Rough figures, taken from calculations and perturbed at random

formula & symmetry & case & theory & binding energy (positive if they attract) (Fermi level at the valence band's top) [eV] \\
\hline
diamond cubic silicon & #227 & Cu$_\text{i}$-C$_\text{Si}$ & approximate HSE06 & -0.24 \\